Machine-learning estimates, not calculations

- SiGe, ordered as zinc blende (the real alloy is random), Sc substituting for Si and substitutional Zn on the Si site on neighbouring sites: ML-HSE06 (remark: shallow levels aren't counted) -2/-3 ionization level above the VBM 0.77 eV
- α-Al2O3 [R-3c], 1NN complex of Mn at an interstitial site with C at a site normally held by Al: ML-predicted HSE06 (remark: shallow levels aren't counted) +3/+2 thermodynamic level (from VBM) 2.42 eV